Surrogate-model predictions

{"formula": "diamond-cubic Ge", "sg": "Fd-3m", "case": "S on Ge's site next to interstitial Cl", "xc": "ML-predicted HSE06", "binding energy associated with S_Ge(0) + Cl_i(0) → S_Ge–Cl_i(0) [eV]": 1.64}
{"formula": "hexagonal La2O3", "case": "Be on the La site paired with a Si atom occupying a La site", "xc": "ML-HSE06", "remark": "shallow levels aren't counted", "position of the -3/-4 level above the VBM [eV]": 5.09}
{"formula": "rock-salt MgO", "case": "complex of substitutional Ca on the Mg sublattice and a H_i interstitial", "xc": "surrogate HSE06", "remark": "shallow levels aren't counted", "+1/-1 level below the conduction band minimum [eV]": 1.78}
{"formula": "zinc-blende GaAs", "case": "Mo-on-Ga substitution and Na at an interstitial site on neighbouring sites", "xc": "ML-estimated HSE06", "remark": "shallow levels aren't counted", "distance of the +2/+1 level below the conduction band [eV]": 0.92}
{"formula": "monoclinic HfO2", "sg": "P21/c", "case": "extra Co atom between lattice sites and Zr at a site normally held by Hf on neighbouring sites", "xc": "ML-HSE06", "neutral-state association energy [eV]": 0.08}
{"formula": "β-Si3N4", "case": "substitutional K on the Si sublattice beside C at a N site", "xc": "ML-HSE06", "energy released by the reaction C_N(-1) + K_Si(-3) → C_N–K_Si(-4) [eV]": -2.13}
{"formula": "HfZrO4", "sg": "Pc", "case": "B atom occupying a Hf site next to Ta replacing a Hf atom, an ordered alloy", "xc": "ML-estimated HSE06", "binding energy of the neutral pair [eV]": 4.01}
{"formula": "wurtzite GaN", "case": "first-neighbour pair formed by substitutional Ba on the Ga site and As substituting for N", "xc": "estimated HSE06", "binding energy associated with As_N(0) + Ba_Ga(0) → As_N–Ba_Ga(0) [eV]": 0.39}
{"formula": "tetragonal SrTiO3", "case": "B in place of one Ti atom next to Sb replacing a Ti atom", "xc": "surrogate HSE06", "binding energy of the +2 complex [eV]": 0.1}
{"formula": "β-Ga2O3", "case": "Li_Ga substitutional defect immediately neighbouring one Y atom in place of a host Ga atom", "xc": "estimated HSE06", "energy gain upon Li_Ga(0) + Y_Ga(0) → Li_Ga–Y_Ga(0) [eV]": 0.57}
{"formula": "c-Si", "case": "nearest-neighbor pair of a Fe_i interstitial and an extra, interstitial cobalt atom", "xc": "ML-HSE06", "reaction energy gain for Co_i(+1) + Fe_i(+1) → Co_i–Fe_i(+2) [eV]": -0.18}
{"formula": "wurtzite AlN", "case": "single Al vacancy paired with a single As atom replacing Al at nearest-neighbour distance", "xc": "ML-HSE06", "remark": "shallow levels aren't counted", "thermodynamic +1/0 level above the valence band [eV]": 1.61}
{"formula": "2H-WSe2", "sg": "P63/mmc", "case": "N substituting for Se with Ga substituting for W as its nearest neighbour", "xc": "estimated HSE06", "remark": "shallow levels aren't counted", "transition level above valence band (-1/-2) [eV]": 0.67}
{"formula": "sapphire (Al2O3)", "case": "C_i-Cr_i complex", "xc": "surrogate HSE06", "energy gain upon C_i(+1) + Cr_i(+2) → C_i–Cr_i(+3) [eV]": -0.01}
{"formula": "Si2N2O", "sg": "Cmc21", "case": "1NN complex of Ag at a site normally held by Si with Cl on the N sublattice", "xc": "ML-predicted HSE06", "remark": "shallow levels aren't counted", "-1/-2 level, VBM-referenced [eV]": 4.43}
{"formula": "bixbyite In2O3", "case": "nearest-neighbour configuration of the Na_In substitutional defect and substitutional Li on the In site", "xc": "ML-HSE06", "equilibrium binding energy at the host's own trapped hole's level [eV]": 1.34}
{"formula": "3C-SiC", "case": "1NN complex of Ga at a site normally held by C with a single In atom replacing C", "xc": "ML-estimated HSE06", "remark": "shallow levels aren't counted", "+2/+1 level, VBM-referenced [eV]": 0.55}
{"formula": "rutile SnO2", "sg": "P42/mnm", "case": "complex of P on the O site and an extra, interstitial Fe atom", "xc": "surrogate HSE06", "binding energy (positive if they attract) (P_O(+1) + Fe_i(+1) → P_O–Fe_i(+2)) [eV]": 0.99}
{"formula": "quartz (SiO2)", "sg": "P3221", "case": "C on Si's site next to Y on Si's site", "xc": "surrogate HSE06", "remark": "shallow levels aren't counted", "transition level above valence band (0/-1) [eV]": 2.38}
{"formula": "zinc-blende AlAs", "case": "complex of Be substituting for Al and N at an As site", "xc": "ML-HSE06", "stabilization energy of the pair in Be_Al(-1) + N_As(0) → Be_Al–N_As(-1) [eV]": 0.05}
{"formula": "LaAlO3", "case": "H_i, q = -1, rhombohedral", "xc": "ML-predicted r2SCAN", "kinetic barrier to long-range diffusion [eV]": 0.93}
{"formula": "ZnTe", "sg": "F-43m", "case": "interstitial Ti atoms carrying total charge +3, zinc-blende", "xc": "ML-estimated r2SCAN", "activation energy for migration [eV]": 1.38}
{"formula": "B4 ZnO", "case": "Mg on Zn's site next to Ta on Zn's site", "xc": "surrogate HSE06", "binding energy (positive if they attract) (Fermi level at the valence band's top) [eV]": 0}
{"formula": "zinc-blende SiGe", "case": "Si vacancy paired with interstitial Na, an ordered alloy", "xc": "surrogate HSE06", "energy gain upon v_Si(-1) + Na_i(+1) → v_Si–Na_i(0) [eV]": 0.77}